# Approximate values from a learned model for materials that may not exist

amorphous Si21As21Te58 / ML-r2SCAN+rVV10 (remark: a learned potential made the glass) / formation energy: 0.06 eV/atom
a-Si0.62Al0.38O1.12N0.46 / ML-r2SCAN+rVV10 (remark: a learned potential made the glass) / formation energy: -2.42 eV/atom
amorphous Si65B35 oxynitride with 59% N / ML-r2SCAN+rVV10 (remark: a learned potential made the glass) / formation energy: -1.65 eV/atom
amorphous Te58Ba31Si11 oxide / ML-r2SCAN+rVV10 (remark: a learned potential made the glass) / formation energy: -1.92 eV/atom
a-Si0.56Ca0.44O1.13N0.28 / ML-r2SCAN+rVV10 (remark: a learned potential made the glass) / formation energy: -2.80 eV/atom
a-In2O3–SnO2–HfO2 (37 mol% In2O3, 43.8 mol% SnO2, 19.2 mol% HfO2) / ML-r2SCAN+rVV10 (remark: a learned potential made the glass) / formation energy: -2.07 eV/atom
amorphous Si66Ac34 oxide / ML-r2SCAN+rVV10 (remark: a learned potential made the glass) / formation energy: -3.26 eV/atom
a-Al0.71Si0.29O0.76N0.59 / ML-r2SCAN+rVV10 (remark: a learned potential made the glass) / formation energy: -2.26 eV/atom